## Y₂Be₂ZrO₇ (C2/c, monoclinic), at 300 K
ML-DFT-r2SCAN results
isotopically pure lattice thermal conductivity: 3.9 W/(m K)

## Cu₂HgSnSe₄ (I4̄2m, tetragonal), neutral Se monovacancy, Se-rich
ML-DFT-r2SCAN results
defect formation energy: 1.51 eV